Estimated by a model fitted to DFT

formula	method	work per unit area to separate the interface into two free surfaces [J m-2]
Pm-3m VTc(110) on Pbcn V2C(111)	estimated r²SCAN+rVV10	4.9
tin (101) (I4$_1$/amd) with a tungsten diboride (0001) (P6$_3$/mmc) overlayer	estimated r²SCAN+rVV10	3.2